Estimates for ideal, clean interfaces

formula & theory & remark & work of separation [J/m²] \\
\hline
N-terminated Ta2N (−12−11) covered by Tl (0001) & estimated r2SCAN+rVV10 & this method has passed no lab check, and failed one on pairs that react & 1.37 \\
SrMoO4 (001) covered by W (110) & estimated r2SCAN+rVV10 & this method failed a lab check: a work of adhesion's change between two substrates & 1.63 \\
NdSe (100) (Fm-3m)/TiB (101) (Pnma) interface & estimated r2SCAN+rVV10 & - & 2.2 \\
P63/mmc K3As(10-10) on P63/mmc WSe2(0001) & estimated r2SCAN+rVV10 & - & 0.31 \\
BaWO4 (001) (I41/a)/PbTiO3 (100) (P4mm) interface & estimated r2SCAN+rVV10 & - & 1.23 \\
Fm-3m Co2MnGa(100) on Pnma SrSnO3(101) & estimated r2SCAN+rVV10 & this method failed a lab check: work of separation & 2.69 \\
VB (010) (Cmcm)/CoSn (20-21) (P6/mmm) interface & estimated r2SCAN+rVV10 & - & 3.64 \\
Sr3SnO (110) (Pm-3m)/Ta5Ge3 (110) (I4/mcm) interface & estimated r2SCAN+rVV10 & - & 1.64 \\
Im-3m Nb(100) on Fm-3m LaS(100) & estimated r2SCAN+rVV10 & - & 1.89 \\
Cu3Au (110) (Pm-3m)/Cu2SiSe3 (010) (Cc) interface & estimated r2SCAN+rVV10 & this method failed a lab check: work of separation & 1.62 \\
Mn2Au (110) (I4/mmm)/PdTe (10-10) (P63/mmc) interface & estimated r2SCAN+rVV10 & - & 1.55 \\
Hf3AlN (001) (Cmcm)/Cu (100) (Fm-3m) interface & estimated r2SCAN+rVV10 & - & 3.31 \\
PtSn (10-11) (P63/mmc)/HfRu (111) (Pm-3m) interface & estimated r2SCAN+rVV10 & - & 3.79 \\
P-3m1 TiS2(0001) on P-3m1 Nd2O2Se(0001) & estimated r2SCAN+rVV10 & - & 0.6 \\
ZrGe2 (010) (Cmcm)/HoTl (111) (Pm-3m) interface & estimated r2SCAN+rVV10 & - & 2.53 \\
P-3m1 Ta2C(0001) on Pm-3m MgPd(110) & estimated r2SCAN+rVV10 & - & 3.47 \\
Mo5Si3 (101) (I4/mcm)/Nb3Si2 (110) (P4/mbm) interface & estimated r2SCAN+rVV10 & - & 5.09 \\
CoB (001) (Pnma)/TaN (11-20) (P-6m2) interface & estimated r2SCAN+rVV10 & - & 4.34 \\
ZrTe2 (0001) (P-3m1)/Tc (10-10) (P63/mmc) interface & estimated r2SCAN+rVV10 & - & 1.61 \\
P-31m CaSb2O6(11-20) on R-3c InF3(0001) & estimated r2SCAN+rVV10 & - & 1.02 \\
Pd(111) on Ta2O5(110) (B-type pentoxide structure) & estimated r2SCAN+rVV10 & this method failed a lab check: a work of adhesion's change between two substrates & 1.26 \\
V2B3 (010) (Cmcm)/Bi2Te2Se (0001) (R-3m) interface & estimated r2SCAN+rVV10 & this method failed a lab check: work of separation & 1.83 \\
P4/nmm InBi(001) on Fm-3m Au(111) & estimated r2SCAN+rVV10 & - & 1.04 \\
Ni3Se2 (01-12) (R32)/HfO2 (100) (P42/nmc) interface & estimated r2SCAN+rVV10 & this method failed a lab check: work of separation & 0.39 \\